Surrogate-model predictions for real and hypothetical materials

We ran ML-HSE06 hybrid DFT on Mg2MnGe3Se6 [Fddd, orthorhombic] and found that its ε_inf is 12.5.
When SrTe3 [P-42_1m, tetragonal] is calculated with ML-r²SCAN and r²SCAN+rVV10, the ε_inf is 11.7.
When Al14Cd3As12Se3S3 [P1, triclinic] is calculated with ML-r2SCAN meta-GGA, the ε∞ (r2SCAN) is 7.32.
We ran ML-r²SCANh on AgAlTe2 [I-42d] and found that its ε_inf is 7.18.
We ran ML-r2SCAN meta-GGA on Mg2Si5N8 [Cc] and found that its ε∞ (r2SCAN) is 3.97.
We ran ML-r²SCAN+U and HSE06 on KBaMnNbO6 [R-3, rhombohedral] and found that its ε_inf is 5.21.
When Rb2HgSiSe4 [I-42m, tetragonal] is calculated with ML-r²SCAN and r²SCAN+rVV10, the ε_inf is 5.05.
When BeGa2S4 [I-42m, tetragonal] is calculated with ML-r2SCAN meta-GGA, the ε∞ (r2SCAN) is 5.45.
We ran ML-HSE06 hybrid DFT on Ca2MgHfS5 [Cmc21] and found that its ε_inf is 5.46.
When YMoN3 [C2/c, monoclinic] is calculated with ML-HSE06 hybrid DFT, the ε_inf is 6.48.
When Mn2SnS6 [R-3, rhombohedral] is calculated with ML-r2SCAN meta-GGA, the ε∞ (r2SCAN) is 11.8.
When NaTmGeO4 [Pnma] is calculated with ML-HSE06 hybrid DFT, the ε_inf is 2.96.
When TlBaI3 [Cmcm, orthorhombic] is calculated with ML-HSE06 hybrid DFT, the ε_inf is 4.20.
When InBiH14C10O6 [P2_1/c, monoclinic] is calculated with ML-r²SCAN and r²SCAN+rVV10, the ε_inf is 3.00.
We ran ML-HSE06 hybrid DFT on Ca5B4TeO14 [P4/mnc, tetragonal] and found that its ε_inf is 2.97.
When LiInSnO4 [Imma] is calculated with ML-HSE06 hybrid DFT, the ε_inf is 3.45.
When RbBa2Tm2TiNbO10 [Pc] is calculated with ML-r2SCAN meta-GGA, the ε_inf is 4.37.
We ran ML-HSE06 hybrid DFT on scandium oxide hydroxide [R-3m, rhombohedral] and found that its ε_inf is 3.41.
We ran ML-HSE06 hybrid DFT on Zn3Se2S [Cc] and found that its ε_inf is 5.79.
We ran ML-HSE06 hybrid DFT on ScRhO3 [R3c, rhombohedral] and found that its ε_inf is 6.31.
When cadmium perrhenate [P-3m1, trigonal] is calculated with ML-HSE06 hybrid DFT, the ε_inf is 2.82.
We ran ML-r²SCAN+U and HSE06 on Ba2Ti4MnCoCl2O10 [P1, triclinic] and found that its ε_inf is 4.54.
When Mg2Zn2Si2Se8S [C222, orthorhombic] is calculated with ML-r2SCAN meta-GGA, the ε∞ (r2SCAN) is 5.39.
We ran ML-HSE06 hybrid DFT on VNi6O3F12 [Cmmm, orthorhombic] and found that its ε_inf is 3.08.